Q: What does ML-r2SCAN meta-GGA give for In2Mg2Ge [P4/mbm]?
A: The average interband ε₂ between 800 and 2500 nm is 66.7.

Q: What does ML-r2SCAN meta-GGA give for SrCaGa2Sn2Ir2 [Immm]?
A: The average interband ε₂ between 800 and 2500 nm is 24.8.

Q: What does ML-r2SCAN meta-GGA give for Sc3PdAl12 [P4/mmm]?
A: The average interband ε₂ between 800 and 2500 nm is 38.9.

Q: What does ML-r2SCAN+rVV10 give for Sc8CuTe4Se3 [R-3m]?
A: The average interband ε₂ between 800 and 2500 nm is 20.3.

Task: estimate the ML-r2SCAN meta-GGA result for BaCaTa4Al4B [F-43m].
Answer: average interband ε₂ between 800 and 2500 nm 30.9

Q: What does ML-r2SCAN meta-GGA give for W4Mo3Cr [P4/mmm]?
A: The average interband ε₂ between 800 and 2500 nm is 37.8.

Q: What does ML-r2SCAN meta-GGA give for Ni2RhSi6 [Immm]?
A: The average interband ε₂ between 800 and 2500 nm is 19.3.

Task: estimate the ML-r2SCAN meta-GGA result for La2SmBi [P4/mmm].
Answer: average interband ε₂ between 800 and 2500 nm 39.3

Q: What does ML-r2SCAN meta-GGA give for Ca2YZrSi4 [P-4m2]?
A: The average interband ε₂ between 800 and 2500 nm is 21.2.

Task: estimate the ML-r2SCAN meta-GGA result for MgCu3Si [I4mm].
Answer: average interband ε₂ between 800 and 2500 nm 33.6

Task: estimate the ML-r2SCAN meta-GGA result for Y7Pd8PtBi8 [R3m].
Answer: average interband ε₂ between 800 and 2500 nm 17.0

Task: estimate the ML-r2SCAN meta-GGA result for MgAsPdPt3Au9 [R-3m].
Answer: average interband ε₂ between 800 and 2500 nm 41.3

Q: What does ML-r2SCAN meta-GGA give for FeCo4Ru [P-6]?
A: The average interband ε₂ between 800 and 2500 nm is 51.6.

Q: What does ML-r2SCAN+rVV10 give for NdW6Se8 [R-3]?
A: The average interband ε₂ between 800 and 2500 nm is 3.2.

Task: estimate the ML-r2SCAN meta-GGA result for Y3Ir5Zn2 [P4/mbm].
Answer: average interband ε₂ between 800 and 2500 nm 42.3

Q: What does ML-r2SCAN meta-GGA give for La3Pd4P4 [C2/c]?
A: The average interband ε₂ between 800 and 2500 nm is 21.5.

Q: What does ML-r2SCAN meta-GGA give for Ru4IrB5 [P4/mmm]?
A: The average interband ε₂ between 800 and 2500 nm is 15.6.

Task: estimate the ML-r2SCAN meta-GGA result for Ca2PtGa [Amm2].
Answer: average interband ε₂ between 800 and 2500 nm 26.3

Task: estimate the ML-r2SCAN meta-GGA result for CuGa2Al6 [C2/c].
Answer: average interband ε₂ between 800 and 2500 nm 96.4

Task: estimate the ML-r2SCAN meta-GGA result for Ta2Ga3Ru [C2/m].
Answer: average interband ε₂ between 800 and 2500 nm 40.4

Task: estimate the ML-r2SCAN meta-GGA result for YAuPd [P-62m].
Answer: average interband ε₂ between 800 and 2500 nm 36.3

Task: estimate the ML-r2SCAN meta-GGA result for As3Ni [Imma].
Answer: average interband ε₂ between 800 and 2500 nm 35.7

Task: estimate the ML-r2SCAN+U result for LaNi2O4 [Fd-3m].
Answer: average interband ε₂ between 800 and 2500 nm 5.6

Task: estimate the ML-r2SCAN meta-GGA result for Sc8P3NSe3 [R-3m].
Answer: average interband ε₂ between 800 and 2500 nm 15.2

Q: What does ML-r2SCAN meta-GGA give for Al3InGa3Sn [C2]?
A: The average interband ε₂ between 800 and 2500 nm is 95.5.

Task: estimate the ML-r2SCAN meta-GGA result for Zr3Sc3In2Ru2Rh2 [P2/c].
Answer: average interband ε₂ between 800 and 2500 nm 35.5

Q: What does ML-r2SCAN meta-GGA give for BaLa2PdGa4 [R-3m]?
A: The average interband ε₂ between 800 and 2500 nm is 35.1.

Q: What does ML-r2SCAN meta-GGA give for Ti3Si4Pd2Pt3RhAu2 [P4/mmm]?
A: The average interband ε₂ between 800 and 2500 nm is 34.6.

Q: What does ML-r2SCAN meta-GGA give for Sc4Mg3Zn [P4/mmm]?
A: The average interband ε₂ between 800 and 2500 nm is 27.7.

Task: estimate the ML-r2SCAN meta-GGA result for Sr5Mg4 [I4/mmm].
Answer: average interband ε₂ between 800 and 2500 nm 31.1

Task: estimate the ML-r2SCAN meta-GGA result for Sr14MnZn3P14Pt11 [R3m].
Answer: average interband ε₂ between 800 and 2500 nm 11.6

Q: What does ML-r2SCAN meta-GGA give for MgTi6Au5 [Immm]?
A: The average interband ε₂ between 800 and 2500 nm is 37.8.